Estimates for ideal, clean interfaces

Task: estimate the estimated r2SCAN+rVV10 result for hexagonal NiSb(0001) deposited on β′-NbRu(111).
Answer: work of separation per unit area 4.08 J m-2

Task: estimate the estimated r2SCAN+rVV10 result for cubic LaMg(110) deposited on tetragonal Hf5Te4(110).
Answer: work of separation per unit area 1.32 J m-2

Task: estimate the estimated r2SCAN+rVV10 result for TaN(10-11) (P-6m2) deposited on hexagonal MnAs(10-10).
Answer: work of separation per unit area 2.55 J m-2

Task: estimate the estimated r2SCAN+rVV10 result for trigonal PtSe2(0001) deposited on AuCu3-type TmIn3(111).
Answer: work of separation per unit area 1.05 J m-2

Q: What does estimated r2SCAN+rVV10 give for a film of K(110) on OsO2(101) (rutile structure) (remark: this method has passed no lab check, and failed one on pairs that react)?
A: The interface separation energy is 1.16 J m-2.

Q: What does estimated r2SCAN+rVV10 give for cubic YIr2(111) deposited on tetragonal CdAs2(100) (remark: this method failed a lab check: work of separation)?
A: The work of separation per unit area is 2.96 J m-2.

Q: What does estimated r2SCAN+rVV10 give for tetragonal Ta2B(001) deposited on orthorhombic SrNbO3(010)?
A: The work of separation per unit area is 4.01 J m-2.

Task: estimate the estimated r2SCAN+rVV10 result for P63/mmc Hf(10-10) on Fm-3m Pd(100).
Answer: work of separation per unit area 5.62 J m-2

Task: estimate the estimated r2SCAN+rVV10 result for monoclinic Sr2Ru3O10(10-1) deposited on tetragonal CuAu(001).
Answer: work of separation per unit area 2.49 J m-2

Task: estimate the estimated r2SCAN+rVV10 result for rhombohedral SbI3(10-11) deposited on monoclinic TaON(100).
Answer: work of separation per unit area 0.55 J m-2

Task: estimate the estimated r2SCAN+rVV10 result for fcc Rh(100) deposited on perovskite Ti3AlC(111).
Answer: work of separation per unit area 6.07 J m-2

Task: estimate the estimated r2SCAN+rVV10 result for cubic Ir(100) deposited on marcasite-type CuSe2(101).
Answer: work of separation per unit area 3.14 J m-2

Q: What does estimated r2SCAN+rVV10 give for cubic SrMg(100) deposited on tetragonal ZnGa2Te4(100) (remark: this method failed a lab check: work of separation)?
A: The work of separation per unit area is 1.75 J m-2.

Q: What does estimated r2SCAN+rVV10 give for Pm-3n Mo3Ge(100) on I-42d CuBSe2(110) (remark: this method failed a lab check: work of separation)?
A: The work of separation per unit area is 2.23 J m-2.

Task: estimate the estimated r2SCAN+rVV10 result for orthorhombic SrBi2Ta2O9(100) deposited on tetragonal Sr2TiO4(001).
Answer: work of separation per unit area 1.47 J m-2

Task: estimate the estimated r2SCAN+rVV10 result for hexagonal Ti3Se4(10-10) deposited on cubic SrHg(110).
Answer: work of separation per unit area 1.24 J m-2